Estimates from a network trained on simulations

triclinic C$_{10}$H$_{21}$Cl$_2$Cs$_3$OPt in No. 2 by ML-r2SCAN+rVV10 -> formation energy -0.4 eV per atom